monoclinic La$_{2}$Cd$_{3}$Te$_{3}$F$_{24}$ (P2$_{1}$, #4) was studied in ML-r²SCAN, where its CBM effective mass equals 3.3 mₑ. Zn2Ga2O5 (P63/mmc) was studied in ML-r²SCAN, where its CBM effective mass equals 0.254 mₑ.